PdSb₂/3C-SiC(001) contact / ML-r2SCAN with HSE06 band edges (remark: this method failed a lab check) / electron barrier: 0.61 eV
WB₂/Ga₂AsP(001) contact / ML-r2SCAN with HSE06 band edges (remark: this method failed a lab check) / electron barrier: 0.95 eV
Zr₂Si/ZnO(000-1) contact / ML-r2SCAN with HSE06 band edges (remark: this method failed a lab check) / electron barrier: 0.13 eV
ScPd2Ga on AlAs(001) / ML-r2SCAN with HSE06 band edges (remark: this method failed a lab check) / electron barrier: 0.67 eV
OsB2 on Si(001) / ML-r2SCAN with HSE06 band edges (remark: this method failed a lab check) / electron barrier: 0.55 eV
HfSi/GaN(000-1) contact / ML-r2SCAN with HSE06 band edges (remark: this method failed a lab check) / electron barrier: 0.50 eV
AuCu/c-BN(110) contact / ML-r2SCAN with HSE06 band edges (remark: this method failed a lab check) / electron barrier: 2.52 eV
Nb₃Ga₂/BAs(001) contact / ML-r2SCAN with HSE06 band edges (remark: this method failed a lab check) / electron barrier: 1.19 eV
NbGe2 on H-terminated diamond(110) / ML-r2SCAN with HSE06 band edges (remark: this method failed a lab check) / electron barrier: 4.91 eV
TiAl₃/GaAs(110) contact / ML-r2SCAN with HSE06 band edges (remark: this method failed a lab check) / electron barrier: 0.47 eV
Ni2B on BP(001) / ML-r2SCAN with HSE06 band edges (remark: this method failed a lab check) / electron barrier: 1.31 eV
HfN on O-terminated diamond(001) / ML-r2SCAN with HSE06 band edges (remark: this method failed a lab check) / electron barrier: 3.87 eV
Ca₅Au₂/GaN(000-1) contact / ML-r2SCAN with HSE06 band edges (remark: this method failed a lab check) / electron barrier: 0.92 eV
Pd₅B₂/AlGaN₂(0001) contact / ML-r2SCAN with HSE06 band edges (remark: this method failed a lab check) / electron barrier: 2.05 eV
Zr₃Si₂/AlGaN₂(000-1) contact / ML-r2SCAN with HSE06 band edges (remark: this method failed a lab check) / electron barrier: 1.74 eV
Nb₃In/Si(001) contact / ML-r2SCAN with HSE06 band edges (remark: this method failed a lab check) / electron barrier: 0.32 eV
WIr₃/diamond(110) contact / ML-r2SCAN with HSE06 band edges (remark: this method failed a lab check) / electron barrier: 4.32 eV
PdSn/AlGaAs₂(110) contact / ML-r2SCAN with HSE06 band edges (remark: this method failed a lab check) / electron barrier: 1.01 eV
VNi2 on Si(110), with segregated Y / ML-r2SCAN with HSE06 band edges (remark: this method failed a lab check) / electron barrier: 0.38 eV
PdCoO₂/InAlP₂(001) contact / ML-r2SCAN with HSE06 band edges (remark: this method failed a lab check) / electron barrier: 1.22 eV
WRh₃/c-BN(110) contact / ML-r2SCAN with HSE06 band edges (remark: this method failed a lab check) / electron barrier: 3.06 eV
HfNi₂Ga/Ga₂AsP(110) contact / ML-r2SCAN with HSE06 band edges (remark: this method failed a lab check) / electron barrier: 0.98 eV
YIr₂/c-BN(001) contact / ML-r2SCAN with HSE06 band edges (remark: this method failed a lab check) / electron barrier: 3.87 eV
HfRu/Ge(110) contact / ML-r2SCAN with HSE06 band edges (remark: this method failed a lab check) / electron barrier: 0.48 eV
VNi₂Ga/diamond(001) contact / ML-r2SCAN with HSE06 band edges (remark: this method failed a lab check) / electron barrier: 4.12 eV
Au₅Sn/AlN(000-1) contact / ML-r2SCAN with HSE06 band edges (remark: this method failed a lab check) / electron barrier: 3.39 eV
Ti2N on AlGaN2(000-1) / ML-r2SCAN with HSE06 band edges (remark: this method failed a lab check) / electron barrier: 1.65 eV
NiP₃/Si(110) contact / ML-r2SCAN with HSE06 band edges (remark: this method failed a lab check) / electron barrier: 0.33 eV
ScRh/6H-SiC(000-1) contact / ML-r2SCAN with HSE06 band edges (remark: this method failed a lab check) / electron barrier: 1.58 eV
Y3Au2 on AlN(0001) / ML-r2SCAN with HSE06 band edges (remark: this method failed a lab check) / electron barrier: 2.56 eV
VPt₂/ZnO(000-1) contact / ML-r2SCAN with HSE06 band edges (remark: this method failed a lab check) / electron barrier: 0.25 eV
GdB2 on SiGe(110) / ML-r2SCAN with HSE06 band edges (remark: this method failed a lab check; 4f levels left out) / electron barrier: 0.67 eV